Estimates, from a fitted model

# ML-estimated dielectric constant; ML-estimated electronic permittivity; ML-estimated thermal conductivity [W/(m K)]; ML-estimated band gap energy [electronvolts]; ML-estimated H_V [gigapascals]
Ca3LaNb3O12 = 34.1 4.36 1.30 4.27 6.8
FO2Sb = 12.1 3.24 11.1 3.57 5.8
Y3Mn2Ag3S6O31 = 8.9 3.47 2.06 2.17 3.8
ZnZr0.49Ti0.51O3 = 30.8 4.69 2.91 3.67 9
Zn0.1Mn2.9O4 = 12.6 5.1 4.40 2.18 8
Ba2TiTe3Ir2O14 = 19.5 4.82 1.07 2.08 5.3
Ca2EuTaO6 = 26.5 4.05 2.94 3.43 9
Sr3I2O2 = 9.7 3.70 1.62 4.58 1.9
C0.25Zr0.25Hf0.225Nb0.025Sn0.25O2 = 16.5 3.85 4.73 4.76 7.6
Ba2EuTa0.1Nb0.9O6 = 40.1 4.46 2.63 3.72 7.5
Ti2CuO5 = 23.7 5.2 3.76 2.26 8
Na4EuS2NO8 = 7.7 2.63 2.21 2.81 3.0
Si3Bi2O9 = 9.0 3.45 2.41 4.75 7.0
CuSn(GeO3)3 = 8.8 3.30 4.68 3.30 8
SmGeNbO6 = 21.3 4.39 2.67 3.93 8.0
Zn3Ba3S2O12 = 9.6 2.85 1.60 5.33 3.6
Sr6Si4Ni2MoO18 = 9.6 3.26 2.31 2.97 7.3
K0.69Bi1.31O3 = 17.4 5.1 3.56 1.41 3.5
GeO1.968 (P42/mnm) = 14.2 3.98 55 4.78 20
Fe2Mn4Hf3F24 = 7.0 2.15 1.53 4.41 3.5
Pb0.53Si0.47Te (Fm-3m) = 37.9 17.9 0.88 0.63 1.1
TbYAs2O8 = 9.6 3.30 7.3 5.48 6.2
CrMgCa2S6 = 12.3 6.2 1.42 1.38 3.7
Ba3V2Se4O4 = 13.7 5.8 1.02 1.13 2.8
NbTiCeO6 = 38.4 4.78 2.21 2.31 7.7
ErPH5NO7 = 6.6 2.56 1.10 5.77 1.5
Bi3TiErCa4O12 = 37.9 4.65 1.12 3.38 4.9
Bi3NdSr4O10 = 22.8 4.49 1.04 3.12 4.3
MgZrSb2O8 = 14.6 3.91 11.9 4.15 11
NbSmSr2O6 = 30.4 4.28 1.96 3.86 7.0
SrH5NO2 = 7.8 2.63 1.60 5.01 2.0
Cs3Ce2Br9 = 6.9 2.86 0.56 3.47 0.71